{"formula": "amorphous Co79Ge14B7", "xc": "ML-r²SCAN", "remark": "a learned potential made the glass; the modulus is about 15% above a fully relaxed glass's", "elastic modulus [GPa]": 143}
{"formula": "amorphous Fe71Co17Si12 oxide", "xc": "ML-r2SCAN+rVV10", "remark": "a learned potential made the glass", "elastic modulus [GPa]": 95}
{"formula": "amorphous Hf0.77Si0.2Zr0.03O0.96N0.69", "xc": "ML-r2SCAN+rVV10", "remark": "a learned potential made the glass", "elastic modulus [GPa]": 156}
{"formula": "amorphous Fe61Zr34C5", "xc": "ML-r²SCAN", "remark": "a learned potential made the glass; the modulus is about 15% above a fully relaxed glass's", "elastic modulus [GPa]": 105}
{"formula": "amorphous As7Ge6Te68S19", "xc": "ML-r2SCAN+rVV10", "remark": "a learned potential made the glass", "elastic modulus [GPa]": 19}
{"formula": "amorphous Mg72Ca28", "xc": "ML-r²SCAN", "remark": "a learned potential made the glass; the modulus is about 15% above a fully relaxed glass's", "elastic modulus [GPa]": 29}
{"formula": "amorphous Y0.64Sr0.36O0.55N0.51", "xc": "ML-r2SCAN+rVV10", "remark": "a learned potential made the glass", "elastic modulus [GPa]": 73}
{"formula": "Nb₀.₇₂Ti₀.₂₈OxNy glass (N/(N+O) = 0.11)", "xc": "ML-r2SCAN+rVV10", "remark": "a learned potential made the glass", "elastic modulus [GPa]": 96}
{"formula": "amorphous TiO2-La2O3 (molar ratio 91.3:8.7)", "xc": "ML-r2SCAN+rVV10", "remark": "a learned potential made the glass", "elastic modulus [GPa]": 115}
{"formula": "amorphous SiO2-K2O-Y2O3 (molar ratio 71:18.7:10.3)", "xc": "ML-r2SCAN+rVV10", "remark": "a learned potential made the glass", "elastic modulus [GPa]": 50}
{"formula": "amorphous S44Te39Ge17", "xc": "ML-r2SCAN+rVV10", "remark": "a learned potential made the glass", "elastic modulus [GPa]": 17}
{"formula": "amorphous Se35Sn32La25S8", "xc": "ML-r2SCAN+rVV10", "remark": "a learned potential made the glass", "elastic modulus [GPa]": 39}
{"formula": "amorphous Fe47B46Ga7", "xc": "ML-r²SCAN", "remark": "a learned potential made the glass; the modulus is about 15% above a fully relaxed glass's", "elastic modulus [GPa]": 216}
{"formula": "amorphous Ta2O5-TiO2-Bi2O3 (molar ratio 35.7:60.1:4.2)", "xc": "ML-r2SCAN+rVV10", "remark": "a learned potential made the glass", "elastic modulus [GPa]": 97}
{"formula": "amorphous Li50Te50", "xc": "ML-r2SCAN+rVV10", "remark": "a learned potential made the glass", "elastic modulus [GPa]": 31}
{"formula": "amorphous Al0.87Hf0.13O0.32N0.83", "xc": "ML-r2SCAN+rVV10", "remark": "a learned potential made the glass", "elastic modulus [GPa]": 206}